Estimated by a model fitted to DFT

According to ML-predicted r²SCAN+rVV10, P6/mmm SrPd$_{5}$(11$\bar{2}$1)/P$\bar{3}$c1 Mg$_{4}$Nb$_{2}$O$_{9}$(0001) (remark: this method failed a lab check: work of separation) has a work of separation of 1.2 J/m².
At the ML-predicted r²SCAN+rVV10 level, I4/mcm Mo$_{5}$Si$_{3}$(100)/R$\bar{3}$m KPrO$_{2}$(0001) (remark: this method failed a lab check: work of separation) shows a work of separation of 0.6 J/m².
At the ML-predicted r²SCAN+rVV10 level, Fd-3m LaRu2(110) on Fm-3m Ir2P(100) shows a work of separation of 4.4 J/m².
According to ML-predicted r²SCAN+rVV10, I4/mmm In(001)/P6$_{3}$/m Nb$_{3}$S$_{4}$(11$\bar{2}$0) has a work of separation of 0.9 J/m².